Within ML-r2SCAN+rVV10, Rh as a dilute alloying solute in carbon (P6₃/mmc, no. 194) is found to have a solution energy relative to the elemental solute of 5.5 eV.

Ge as a dilute alloying solute in fcc platinum was studied in ML-r2SCAN meta-GGA, where its solution energy relative to the elemental solute equals -0.7 eV.

Within ML-r2SCAN meta-GGA, a dilute Al solute in Zr (P63/mmc) is found to have a solution energy relative to the elemental solute of -0.8 eV.